* calcium silicon boron oxide glass (Si/(Ca+Si+B) = 0.34, B/(Ca+Si+B) = 0.21): ML-r2SCAN+rVV10 (remark: a learned potential made the glass) ⟨CN_cation⟩ 4.81
* KCO2N5 in P21/c, No. 14: ML-DFT (r2SCAN) electron DOS effective mass 15.1 m0